Surrogate-model predictions

According to surrogate HSE06, the Ba_Zr substitutional defect and one Zn atom in place of a host Zr atom side by side in monoclinic ZrO2 (P21/c) (remark: shallow levels aren't counted) has a -2/-4 charge-state transition energy above the VBM of 2.51 eV. At the surrogate HSE06 level, interstitial Fe next to interstitial Li in α-quartz SiO2 (P3221) (remark: shallow levels aren't counted) shows a transition level above valence band (+2/+1) of 3.08 eV. According to ML-HSE06, Y on Si's site next to a vacancy of N in beta-Si3N4 (remark: shallow levels aren't counted) has a 0/-1 ionization level above the VBM of 3.33 eV. According to ML-predicted HSE06, a Sc atom occupying a Hf site paired with Se replacing an O atom in monoclinic HfO2 (P21/c) (remark: shallow levels aren't counted) has a transition level above valence band (+5/+3) of 0.99 eV. At the estimated HSE06 level, the nearest-neighbour pair of an interstitial Co atom and a single C atom replacing Hf in hafnon, HfSiO4 (remark: shallow levels aren't counted) shows a -3/-4 level, VBM-referenced of 6.75 eV. According to estimated HSE06, substitutional copper on the zinc sublattice next to a Na_i interstitial in B4 ZnO (remark: shallow levels aren't counted) has a transition level for +1/0 relative to the VBM of 1.86 eV. At the ML-HSE06 level, Cl at an O site paired with a W_Ga substitution in monoclinic Ga2O3 (remark: shallow levels aren't counted) shows a +4/+3 ionization level above the VBM of 1.45 eV. According to estimated HSE06, N at an interstitial site in the first coordination shell of substitutional C on the La site in hexagonal La2O3 (remark: shallow levels aren't counted) has a (+6/+4) level measured from the valence band maximum of 0.68 eV. At the ML-HSE06 level, a nearest-neighbor pair of a Li_i interstitial and an extra, interstitial Fe atom in silicon (remark: shallow levels aren't counted) shows a position of the +2/+1 level above the VBM of 0.31 eV. At the ML-estimated HSE06 level, the Al vacancy immediately neighbouring the Cu-on-Al substitution in α-Al2O3 (remark: shallow levels aren't counted) shows an energy of the +1/0 transition above the valence band top of 1.06 eV. According to estimated HSE06, a nearest-neighbor pair of Si replacing an Al atom and K substituting for Al in 2H-AlN (remark: shallow levels aren't counted) has a +1/0 charge-state transition energy above the VBM of 1.21 eV. At the ML-predicted HSE06 level, Sc at a Hf site paired with W substituting for Hf in Hf0.5Zr0.5O2 in hafnia's polar orthorhombic form, with Hf and Zr in alternate (001) planes (remark: shallow levels aren't counted) shows a location of ε(+1/0) above the valence band edge of 3.25 eV. At the estimated HSE06 level, Se on F's site next to Si on Ca's site in fluorite CaF2 (remark: shallow levels aren't counted) shows a E(+4/+3) − E_VBM of 1.53 eV. According to estimated HSE06, a K atom at an interstitial site beside Cd at a Sc site in cubic Sc2O3 (remark: shallow levels aren't counted) has a ε(+2/+1) above the valence band maximum of 0.43 eV. At the estimated HSE06 level, a nearest-neighbor pair of interstitial O and a Ga atom occupying an O site in InGaZnO4 (P2/m) (an ordered alloy) (remark: shallow levels aren't counted) shows a E(+1/-1) − E_VBM of 2.9 eV. According to surrogate HSE06, Mn at a site normally held by Ga next to the W-on-Ga substitution in cubic GaAs (remark: shallow levels aren't counted) has a thermodynamic +2/+1 level above the valence band of 0.23 eV.